Approximate values from a learned model for materials that may not exist (not first-principles results).

Ag<sub>4</sub>CuIr<sub>7</sub> (No. 12) / ML-DFT (r2SCAN) / states at Fermi level: 0.7 per eV per atom
Sc<sub>4</sub>Cu<sub>2</sub>In<sub>5</sub> (No. 10) / ML-DFT (r2SCAN) / states at Fermi level: 0.60 per eV per atom
CaSc<sub>2</sub>O (No. 166) / ML-DFT (r2SCAN) / states at Fermi level: 0.6 per eV per atom
EuMn<sub>2</sub>SbAs (No. 225) / ML-DFT (r2SCAN) / states at Fermi level: 0.15 per eV per atom
TaRh (No. 123) / ML-DFT (r2SCAN) / states at Fermi level: 0.7 per eV per atom
La3AsS2 (I41/amd) / ML-r²SCAN+rVV10 / states at Fermi level: 0.43 per eV per atom
MgIn<sub>2</sub>Zn<sub>2</sub> (No. 127) / ML-DFT (r2SCAN) / states at Fermi level: 0.34 per eV per atom
Sc<sub>4</sub>Ta<sub>3</sub>Ti<sub>2</sub>P<sub>3</sub> (No. 63) / ML-DFT (r2SCAN) / states at Fermi level: 0.7 per eV per atom